# Predictions of a model fitted to DFT for known or invented materials (not first-principles results)

crystal	space group	method	shear modulus G [GPa]
Lu8TiIn3Ni8	P4/mbm	ML-r²SCAN	39.9
CrTi2Sb2S6	R-3	ML-r²SCAN	27.1
orthorhombic YInGa2N4	Imm2, No. 44	ML-r²SCAN	60
monoclinic Th(AsO4)F	C2/m, No. 12	ML-r²SCAN	34.4
trigonal Ca2Tc3O8	P-3, No. 147	ML-r²SCAN	47.4
Cu6Zn5Ge	P2/m	ML-r2SCAN+rVV10	40.9
monoclinic C4H6O7Mn	P21, No. 4	ML-r2SCAN+rVV10	12.6
LuScCu2HgI10	P-1	ML-r2SCAN+rVV10	7.2
Zr3VO4	Cmmm	ML-r²SCAN	112
triclinic Ba2La2Bi3	P1, No. 1	ML-r2SCAN+rVV10	18.3
tetragonal Cu2CoAl3	P4/mmm, No. 123	ML-r²SCAN	83
monoclinic LaAs2 (lanthanum diarsenide)	P21/c, No. 14	ML-PBEsol	40.8